Estimates, from a fitted model

Columns: ML-estimated average volume per atom [Å³ per atom]; ML-estimated room-temperature thermal conductivity [W/(m K)]; ML-estimated polycrystalline bulk modulus [GPa]; ML-estimated shear modulus [GPa]; ML-estimated elastic modulus E [GPa]
Mg6GaFe8O12F15 is 11.1, 5.7, 124, 57, 150
ordered In₀.₅Al₀.₅As is 25, 8.0, 68, 34.9, 86
SrTm2Te4 is 33, 1.21, 42.7, 22.0, 55
TlAg₂F₅ is 14.9, 0.92, 56, 11.3, 30.4
MoPr₂S₃O₁₂ is 13.7, 1.71, 54, 28.1, 71
InNa₂RbSbAs is 30, 0.87, 23.9, 14.0, 34.7
NaSiH₂C₂O₅F is 11.7, 1.63, 26.1, 16.0, 40.2
Sn₃BaCs₄Se₉ is 36, 0.378, 15.3, 8.8, 22.7
CaGa₂H₂ is 14.4, 4.92, 49.7, 44.2, 99
Cd₂NaHS₂O₇ is 12.9, 1.45, 47.3, 20.4, 53
SrPt₁.₉₄Ni₀.₀₆Sb₂ is 23, 14.9, 97, 20.6, 58
Rb3SmP2O8 (space group P21) is 16.2, 1.13, 48.6, 26.0, 64
Mn₃LiNa₉F₂₂ is 12.5, 1.78, 38.6, 20.3, 51
Gd4H9O13N is 10.2, 1.74, 76, 29.3, 76
W₂Pb₂Ga₃GdO₁₄ is 13.2, 1.36, 103, 42.4, 111
SmSiAu₃ is 19.0, 17.1, 114, 35.2, 98
KBTe2F8 is 16.8, 0.93, 18.5, 9.1, 22.7
NaGa6H2OF6 is 13.9, 1.41, 34.5, 17.9, 45.2
IrBiP is 19.4, 9.7, 157, 85, 208
As₀.₁₅P₀.₈₅O₂ is 13.3, 2.50, 29.9, 21.2, 50
CeSb₂₄Te₁₀ is 31, 0.93, 39.9, 20.4, 53
Cu₂GaLiP₂H₂O₁₀ is 10.1, 2.53, 79, 41.7, 109
Zr5Ga3 is 20, 5.2, 108, 63, 162
SrLa4Ta2O12 is 14.3, 1.42, 129, 65, 170
MnPC24S2O2F4 is 14.5, 4.67, 19.2, 8.9, 22.0
In5Fe2Te2 is 23, 2.03, 54, 24.9, 66
Ag3InP1.94Ta0.06Se8 is 25, 0.493, 28.0, 12.1, 31.7
Al₂SnCaO₆ is 11.2, 5.1, 147, 82, 208
PrAgPbS3 is 24, 0.64, 50, 25.9, 66
NaZnCO3F is 11.5, 1.69, 69, 28.7, 74
VAl₄SrBa is 24, 2.81, 51, 34.4, 82
SnH₁₆S₃N₇ is 10.1, 1.78, 13.4, 8.6, 21.3